Surrogate-model predictions

diamond cubic Si, interstitial Na immediately neighbouring a single N atom replacing Si / ML-predicted HSE06 / neutral-state association energy: 1.38 eV
monoclinic HfO2, nearest-neighbour configuration of the V_O defect and substitutional As on the O site / ML-estimated HSE06 / energy lowering upon pairing, As_O(-1) + v_O(+2) → As_O–v_O(+1): 1.92 eV
β-Ga2O3, Fe_i-H_i complex / estimated HSE06 / binding energy (positive if they attract) (between neutral defects): 0.31 eV
alpha-Al2O3, complex of Ga replacing an Al atom and Sn replacing an Al atom / ML-HSE06 / binding energy (Fermi level at the valence band's top): -0.13 eV
4H-SiC, As_C substitutional defect next to Zr at a site normally held by Si / estimated HSE06 / neutral-state association energy: 0.99 eV